Compound; Functional; Remark; Unrelaxed work of separation [J m-2]
largely disordered IrSr/amorphous HfO2 gate stack, with 7 O/nm² at the interface; ML-DFT-r2SCAN; a learned potential made the glass; 3.05
crystalline TaVN2/amorphous Al2O3 gate stack; ML-DFT-r2SCAN; a learned potential made the glass; 1.73
Mg3Ba/amorphous SiO2 gate stack; ML-DFT-r2SCAN; a learned potential made the glass; 1.91
crystalline W3MoN4/amorphous HfO2 gate stack, with 2 O/nm² at the interface; ML-DFT-r2SCAN; a learned potential made the glass; 3.30
Ru3Be/amorphous SiO2 gate stack; ML-DFT-r2SCAN; a learned potential made the glass; 1.24
Au3W on amorphous Al2O3; ML-DFT-r2SCAN; a learned potential made the glass; 0.69
Ba3Ta on amorphous ZrO2; ML-DFT-r2SCAN; a learned potential made the glass; 2.97
Nb3Pd/amorphous ZrO2 gate stack; ML-DFT-r2SCAN; a learned potential made the glass; 2.93
AlRu on amorphous HfSiO4; ML-DFT-r2SCAN; a learned potential made the glass; 1.36
largely disordered La3Re/amorphous Al2O3 gate stack, with 7 O/nm² at the interface; ML-DFT-r2SCAN; a learned potential made the glass; 2.91
Ti3Nb/amorphous HfO2 gate stack, with 2 O/nm² at the interface; ML-DFT-r2SCAN; a learned potential made the glass; 3.95
CrCu on amorphous ZrO2 with 4.5 O/nm² between them; ML-DFT-r2SCAN; a learned potential made the glass; 2.68
Pd3Y on amorphous HfO2; ML-DFT-r2SCAN; a learned potential made the glass; 2.36
Mg3Au/amorphous HfO2 gate stack, with 4.5 O/nm² at the interface; ML-DFT-r2SCAN; a learned potential made the glass; 3.40
crystalline Pt3MoN4/amorphous Al2O3 gate stack; ML-DFT-r2SCAN; a learned potential made the glass; 1.47
Pt3In on amorphous Al2O3; ML-DFT-r2SCAN; a learned potential made the glass; 1.06
crystalline Ir3Ta/amorphous Al2O3 gate stack, with 4.5 O/nm² at the interface; ML-DFT-r2SCAN; a learned potential made the glass; 2.62
Cd on amorphous HfSiO4 with 4.5 O/nm² between them; ML-DFT-r2SCAN; a learned potential made the glass; 1.97
crystalline TaTc/amorphous Al2O3 gate stack; ML-DFT-r2SCAN; a learned potential made the glass; 2.78
crystalline Pt3TiC4/amorphous HfO2 gate stack; ML-DFT-r2SCAN; a learned potential made the glass; 2.04
crystalline Zr3Ta/amorphous ZrO2 gate stack; ML-DFT-r2SCAN; a learned potential made the glass; 4.32
crystalline Hf3TaN4/amorphous Al2O3 gate stack; ML-DFT-r2SCAN; a learned potential made the glass; 0.98
crystalline Sc3YN4 on amorphous ZrO2; ML-DFT-r2SCAN; a learned potential made the glass; 2.40
VLu/amorphous SiO2 gate stack; ML-DFT-r2SCAN; a learned potential made the glass; 2.88
Pt3Rh/amorphous Al2O3 gate stack, with 2 O/nm² at the interface; ML-DFT-r2SCAN; a learned potential made the glass; 1.53
IrMo/amorphous ZrO2 gate stack; ML-DFT-r2SCAN; a learned potential made the glass; 2.97
Tl3Ru/amorphous HfO2 gate stack; ML-DFT-r2SCAN; a learned potential made the glass; 0.32
Sr3Pd/amorphous HfSiO4 gate stack, with 7 O/nm² at the interface; ML-DFT-r2SCAN; a learned potential made the glass; 2.32
Zn3V/amorphous Al2O3 gate stack; ML-DFT-r2SCAN; a learned potential made the glass; 0.82
Co3Sb/amorphous ZrO2 gate stack; ML-DFT-r2SCAN; a learned potential made the glass; 0.30
Pd3Mo/amorphous HfO2 gate stack, with 2 O/nm² at the interface; ML-DFT-r2SCAN; a learned potential made the glass; 2.18
Ni3Be/amorphous HfO2 gate stack, with 7 O/nm² at the interface; ML-DFT-r2SCAN; a learned potential made the glass; 3.58